Estimates for ideal, clean interfaces

When a tetragonal CoSn2(101)/cubic YIr2(110) stack is calculated with ML-estimated r2SCAN+rVV10, the work of separation is 3.18 J m⁻².
We ran ML-estimated r2SCAN+rVV10 on I-42d AgInTe2(110) on F-43m ZnS(110) and found that its work of separation is 0.29 J m⁻².
When an orthorhombic Ge2ON2(100)/cubic NaCl(110) stack is calculated with ML-estimated r2SCAN+rVV10, the work of separation is 1.26 J m⁻².
We ran ML-estimated r2SCAN+rVV10 on a hexagonal HfB2(0001)/cubic HfN(100) stack and found that its work of separation is 3.7 J m⁻².